Surrogate-model predictions

Crystal  Space group  Case  Method  Remark  Result
bixbyite scandia  -  vacancy-assisted diffusion of substitutional arsenic on oxygen sites, singly negative  ML-predicted r2SCAN  -  migration barrier 2.97 eV
ordered Hf₀.₅Zr₀.₅O₂  Pc, #7  strontium–iodine complex (Sr_Hf–I_O), ordered alloy  estimated HSE06  shallow levels aren't counted  transition level above valence band (-1/-3) 5.08 eV